Machine-learning estimates, not calculations

ZrN(100)/Nb₂B₃(010)
functional: ML-predicted r2SCAN+rVV10
work of separation: 5.26 J/m²

P6/mmm TaB2(10-11) on P63mc CdSe(0001)B
functional: ML-predicted r2SCAN+rVV10
remark: this method failed a lab check: work of separation
work of separation: 0.96 J/m²

Nb(110) on MoO3(100) (molybdite structure)
functional: ML-predicted r2SCAN+rVV10
remark: this method failed a lab check: a work of adhesion's change between two substrates
work of separation: 3.63 J/m²

WB₂(0001)/PtS₂(0001)
functional: ML-predicted r2SCAN+rVV10
remark: this method failed a lab check: work of separation
work of separation: 2.79 J/m²

TaB(010)/ZnAl₂S₄(100)
functional: ML-predicted r2SCAN+rVV10
remark: this method failed a lab check: work of separation
work of separation: 2.72 J/m²

Pr₂O₂Te(103)/LuNiSb(110)
functional: ML-predicted r2SCAN+rVV10
work of separation: 1.17 J/m²

SnSb₂Te₄(0001)/CaMoO₄(001)
functional: ML-predicted r2SCAN+rVV10
work of separation: 0.27 J/m²

Ag₂SiS₃(101̄)/Th₃N₄(0001)
functional: ML-predicted r2SCAN+rVV10
work of separation: 0.65 J/m²

C2/m Sr2Ru3O10(100) on Fm-3m CoSi2(111)
functional: ML-predicted r2SCAN+rVV10
work of separation: 2.24 J/m²

CoSi₂(111)/WSi₂(110)
functional: ML-predicted r2SCAN+rVV10
work of separation: 3.05 J/m²

Sm(0001)/CdCN₂(112̄0)
functional: ML-predicted r2SCAN+rVV10
remark: this method failed a lab check: work of separation
work of separation: 2.16 J/m²

K(110)/rutile-type SiO₂(100) stack
functional: ML-predicted r2SCAN+rVV10
remark: this method failed a lab check: a work of adhesion's change between two substrates
work of separation: 0.78 J/m²

Fm-3m Ca(110) on Fm-3m Co2MnSi(110)
functional: ML-predicted r2SCAN+rVV10
work of separation: 2.29 J/m²

Pt₂Si(100)/Sr₂Nb₅O₉(001)
functional: ML-predicted r2SCAN+rVV10
work of separation: 1.73 J/m²

Ag(110)/ZnCr₂O₄(110)
functional: ML-predicted r2SCAN+rVV10
remark: this method failed a lab check: work of separation
work of separation: 1.33 J/m²

CoSi₂(111)/Ti₃O(0001)
functional: ML-predicted r2SCAN+rVV10
work of separation: 4.32 J/m²

HoRh(110)/YOF(011̄2)
functional: ML-predicted r2SCAN+rVV10
remark: this method failed a lab check: work of separation
work of separation: 1.14 J/m²

Fe(110)/Ru₂Si(001)
functional: ML-predicted r2SCAN+rVV10
work of separation: 4.29 J/m²

P63/mmc Nb2AlC(0001) on I4/mmm La2BiO2(103)
functional: ML-predicted r2SCAN+rVV10
work of separation: 2.32 J/m²

BaGeF₆(011̄2)/RbCl(100)
functional: ML-predicted r2SCAN+rVV10
work of separation: 0.35 J/m²

Im-3m Fe(111) on I41md NbAs(001)
functional: ML-predicted r2SCAN+rVV10
work of separation: 4.86 J/m²

P6/mmm LaZn5(0001) on Fd-3m YIr2(111)
functional: ML-predicted r2SCAN+rVV10
work of separation: 3.76 J/m²

Cr₃C₂(001)/TaAs(103)
functional: ML-predicted r2SCAN+rVV10
work of separation: 3.33 J/m²

LiI(111)/Ag₂O₃(110)
functional: ML-predicted r2SCAN+rVV10
work of separation: 1.44 J/m²

W₂B(101)/GaAs(100)
functional: ML-predicted r2SCAN+rVV10
remark: this method failed a lab check: work of separation
work of separation: 2.66 J/m²

TiSb₂(112)/LaRh₂(111)
functional: ML-predicted r2SCAN+rVV10
work of separation: 2.97 J/m²

Mo(100)/Y₂BiO₂(001)
functional: ML-predicted r2SCAN+rVV10
work of separation: 2.72 J/m²

LaNi₂(111)/KCl(110)
functional: ML-predicted r2SCAN+rVV10
remark: this method failed a lab check: work of separation
work of separation: 0.43 J/m²

SrN₆(001)/Ba₂ZnN₂(001)
functional: ML-predicted r2SCAN+rVV10
work of separation: 0.67 J/m²

Nb₅B₆(010)/AlP(110)
functional: ML-predicted r2SCAN+rVV10
remark: this method failed a lab check: work of separation
work of separation: 2.86 J/m²

ScSi(010)/hexagonal ZnS(101̄0)
functional: ML-predicted r2SCAN+rVV10
remark: this method failed a lab check: work of separation
work of separation: 1.5 J/m²

CoSn₂(110)/AlB₂(0001)
functional: ML-predicted r2SCAN+rVV10
work of separation: 2 J/m²